These calculated values have been blurred a little, so none is exact

## In0.5Ga0.5As, with In and Ga in alternate (001) planes (the real alloy is mostly random), substitutional Zn on the Ga site adjacent to Sn on the In sublattice
approximate HSE06 results
binding energy (positive if they attract) (Fermi level at mid-gap): 0.12 eV

## monoclinic HfO2 (P21/c), In on Hf's site next to interstitial Cu
approximate HSE06 results
binding energy of the pair in charge state 0: 0.45 eV

## α-quartz SiO2, interstitial O atom in the first coordination shell of As at a site normally held by Si
approximate HSE06 results
remark: the host may rearrange around As_Si–O_i(-3); As_Si–O_i(-3) may not be converged
association energy for As_Si(-1) + O_i(-2) → As_Si–O_i(-3): -1.28 eV

## rhombohedral perovskite LaAlO3, substitutional F on the O sublattice paired with the La vacancy
approximate HSE06 results
binding energy (positive if they attract) (F_O(+1) + v_La(0) → F_O–v_La(+1)): 0.04 eV

## wurtzite AlN, nearest-neighbour pair of Be on the Al sublattice and an interstitial H atom
approximate HSE06 results
binding energy with pair and constituents neutral: 4.86 eV

## hexagonal La2O3 (P-3m1), one F atom in place of a host O atom and Zr occupying one La site side by side
approximate HSE06 results
complex binding energy, F_O(+1) + Zr_La(-1) → F_O–Zr_La(0): 0.1 eV

## zinc-blende GaSb, Si on the Sb site next to a vacancy on the Ga site
approximate HSE06 results
remark: Si_Sb–v_Ga can rearrange into a lower defect
neutral complex dissociation energy: 0.26 eV

## silicon, Ge_Si-P_Si complex
approximate HSE06 results
equilibrium binding energy at the conduction band's bottom: 0.04 eV

## 4H-SiC, substitutional As on the Si sublattice next to interstitial O
approximate HSE06 results
energy gain upon As_Si(+1) + O_i(-2) → As_Si–O_i(-1): 0.62 eV

## C (Fd-3m), As_C-C_i pair
approximate HSE06 results
energy released by the reaction As_C(+1) + C_i(+1) → As_C–C_i(+2): 0.36 eV

## α-Al2O3 (R-3c), C atom occupying an Al site paired with a Ca_Al substitution
approximate HSE06 results
binding energy at E_F = the valence band's top: 0.26 eV

## zinc-blende ZnSe (F-43m), nearest-neighbour configuration of the Cl_Se substitutional defect and Cl substituting for Se
approximate HSE06 results
remark: the host may rearrange around Cl_Se–Cl_Se(0)
binding energy for all-neutral constituents: 0.22 eV

## cubic BN, complex of magnesium at a boron site and substitutional oxygen on the nitrogen sublattice
approximate HSE06 results
pair binding energy for a Fermi level at mid-gap: 1.82 eV

## InGaZnO4 (P2/m), nearest-neighbour configuration of a single W atom replacing In and a single Ga vacancy, an ordered alloy
approximate HSE06 results
remark: W_In–v_Ga can rearrange into a lower defect; W_In(+3) may not be converged; v_Ga(-2) can rearrange into a lower defect; v_Ga can rearrange into a lower defect
energy gain upon W_In(+3) + v_Ga(-2) → W_In–v_Ga(+1): 2.79 eV

## alpha-quartz GeO2 (P3121), P on the Ge sublattice and Si on the Ge sublattice side by side
approximate HSE06 results
Fermi-level-dependent binding energy at the host's own trapped hole's level: -0.26 eV

## bulk 2H-MoS2, O at a site normally held by S as a nearest neighbour of a single Cl atom replacing S
approximate HSE06 results
binding energy associated with Cl_S(0) + O_S(0) → Cl_S–O_S(0): 0.28 eV